Estimates, from a fitted model

# ML-estimated band gap [eV]; ML-estimated average volume per atom [Å³ per atom]; ML-estimated formation enthalpy [eV/atom]; ML-estimated linear expansion coefficient [10⁻⁶/K]; ML-estimated thermal conductivity λ [W m⁻¹ K⁻¹]
Cs$_{5}$BiAs$_{4}$Se$_{12}$: 1.42, 34.3, -0.68, 30.1, 0.42
Ca$_{0.85}$Eu$_{0.15}$Se: 2.90, 26.8, -2.3, 14.0, 3.0
K$_{2}$CuPS$_{4}$: 2.69, 24.6, -0.9, 27.3, 1.0
As3Eu3Li3Pd2Se16: 0.93, 24.0, -0.9, 14.9, 1.0
CdH$_{13}$C$_{9}$Br: 3.36, 10.60, -0.05, 31.7, 1.7
Mg$_{0.8}$Cu$_{0.2}$Sb$_{2}$O$_{6}$: 3.18, 11.17, -1.9, 6.2, 15
AgBaCeSe$_{3}$: 1.90, 28.0, -1.8, 13.3, 0.9
Nb3CuBi4O12: 1.78, 13.69, -2.0, 8.7, 1.2
NaSmGeS$_{4}$: 3.03, 23.7, -1.4, 14.8, 1.3
KNa0.1Li0.9SO4: 7.72, 14.02, -2.1, 29.0, 1.4
Ba4Bi4Al2S13: 1.76, 27.1, -1.3, 14.5, 0.55
GaN0.9Sb0.1: 1.86, 12.78, -0.55, 4.4, 24
Y$_{2}$Mn$_{2}$Se$_{5}$: 1.63, 24.7, -1.6, 11.2, 1.8
GdZnPS: 1.79, 21.3, -1.5, 10.4, 2.5
Tl2PdSe10: 1.20, 26.5, -0.14, 16.8, 0.78
AgBiS$_{1.6}$Se$_{0.4}$: 0.80, 23.2, -0.28, 17.8, 0.34
Sr$_{2}$CaW$_{0.97}$Mo$_{0.03}$O$_{6}$: 3.42, 13.83, -3.0, 10.3, 2.5
BiH$_{12}$C$_{4}$NO: 3.26, 9.99, -0.14, 26.6, 1.6
Al2SnGeS6: 2.25, 23.1, -0.9, 11.0, 1.2
Na$_{6}$Al$_{2}$Re$_{3}$H$_{33}$: 5.04, 10.08, -0.14, 31.1, 2.1
Cs2RbEuCl6: 3.10, 36.7, -2.4, 27.2, 0.9
Sr$_{3}$Cr$_{2}$O$_{7}$: 0.51, 12.42, -2.8, 12.0, 2.5
KGa(SO$_{3}$)$_{2}$: 5.63, 14.43, -1.8, 21.6, 2.3
Sb$_{0.8}$Nb$_{1.2}$O$_{6}$S: 3.18, 14.07, -2.0, 11.4, 1.9
K$_{0.1}$Rb$_{0.9}$Se$_{2}$Ti: 0.83, 26.0, -1.4, 21.7, 1.0
Ca2AsO3N (Pnma): 3.97, 14.04, -2.2, 12.4, 2.7
Cu$_{2}$Ni$_{0.97}$Fe$_{0.03}$SnSe$_{4}$: 1.08, 22.3, -0.33, 9.5, 2.1
CdIn$_{4}$Pb$_{2}$S$_{9}$: 1.80, 22.5, -0.68, 14.6, 1.0
As$_{0.68}$P$_{0.32}$: 0.24, 21.3, -0.01, 15.4, 8
Te$_{0.03}$Si$_{0.97}$O$_{2}$: 7.35, 13.24, -3.1, 11.3, 4.8
Er$_{0.25}$In$_{0.75}$Cl$_{3}$: 4.85, 28.0, -1.6, 26.2, 0.9
Tl$_{2}$TeBr$_{4.2}$F$_{1.8}$: 2.45, 29.5, -1.0, 30.8, 0.32